intermetallic Ba3InGaSn2 (space group Imm2) / ML-DFT-r2SCAN / shear modulus 21.1 GPa